ML-r2SCAN meta-GGA gives a neutral iron monovacancy in Al1 Ca1 Fe1 Rh3 in No. 38 (Fe-rich) a defect formation energy of 1.88 eV.
ML-HSE06+D3 predicts that a neutral sulfur monovacancy in ordered AlSi1.5Ge0.5Se0.25S0.75 in No. 1 (S-rich) has a defect formation energy of 4.00 eV.
ML-r2SCAN meta-GGA predicts that a neutral oxygen monovacancy in Ga2 O3 Ta1 in No. 1 (O-rich) has a defect formation energy of 5.01 eV.
ML-r2SCAN meta-GGA predicts that a neutral nitrogen monovacancy in N5 V2 Zn3 in No. 4 (N-rich) has a defect formation energy of 2.00 eV.
ML-r2SCAN meta-GGA predicts that a neutral nickel monovacancy in Mg1 Ni2 Sc3 in No. 123 (Ni-rich) has a defect formation energy of 1.21 eV.
ML-r2SCAN meta-GGA predicts that a neutral Gd vacancy in GdAu2In2 in Pmmn (Gd-rich) has a defect formation energy of 2.97 eV.
ML-r2SCAN meta-GGA gives a neutral phosphorus monovacancy in Al5 P4 in No. 65 (P-rich) a defect formation energy of 2.92 eV.
ML-r2SCAN meta-GGA gives a neutral mercury monovacancy in Hg3 In1 in No. 225 (Hg-rich) a defect formation energy of 0.10 eV.